Calculated results with some random noise added

| crystal | space group | case | theory | remark | thermodynamic charge transition level (+2/0) from the valence band [eV] |
|---|---|---|---|---|---|
| monoclinic HfO2 | P21/c | one N atom in an interstitial position in the first coordination shell of an extra H atom between lattice sites | approximate HSE06 | H_i–N_i can rearrange into a lower defect | 1.77 |